Approximate values: calculated results with some random noise added.

Method: approximate r2SCAN+rVV10 with HSE06 band edges; property: conduction band offset (LaYO$_3$ relative to PbZrO$_3$); structure: an orthorhombic LaYO$_3$(100)/orthorhombic PbZrO$_3$(100) stack; value: about 0.51 eV.
Estimated conduction band offset (MgS relative to BaAu$_2$P$_4$) for a cubic MgS(100)/orthorhombic BaAu$_2$P$_4$(111) stack (approximate r2SCAN+rVV10 with HSE06 band edges): about 1.32 eV.
The predicted conduction band offset (CdZnTe$_2$ relative to In$_4$Te$_3$) for P-4m2 CdZnTe2(100) [zincblende (110)] on Pnnm In4Te3(010), using approximate r2SCAN+rVV10 with HSE06 band edges, is about 0.71 eV.
The approximate r2SCAN+rVV10 with HSE06 band edges data give the conduction band offset (Si$_3$N$_4$ relative to LiBr) for a hexagonal Si$_3$N$_4$(10$\bar{1}$0)/cubic LiBr(100) stack as 0.90 eV.
According to approximate r2SCAN+rVV10 with HSE06 band edges, the conduction band offset (CdCN$_2$ relative to CdS) for a rhombohedral CdCN$_2$(01$\bar{1}$2)/hexagonal CdS(10$\bar{1}$0) stack equals about 1.74 eV.
For a tetragonal Nd$_2$O$_2$Te(103)/rhombohedral La$_2$GeI$_2$(0001) stack (remark: 4f levels left out), the approximate r2SCAN+rVV10 with HSE06 band edges conduction band offset (Nd$_2$O$_2$Te relative to La$_2$GeI$_2$) is about 2.17 eV.
The approximate r2SCAN+rVV10 with HSE06 band edges prediction for the conduction band offset (Ge relative to As$_2$Te$_3$) of Fd-3m Ge(100) on C2/m As2Te3(100) is 0.43 eV.
Q: What is the approximate r2SCAN+rVV10 with HSE06 band edges conduction band offset (GeS relative to CaTiSiO$_5$) for an orthorhombic GeS(100)/monoclinic CaTiSiO$_5$(100) stack? A: about 0.37 eV.
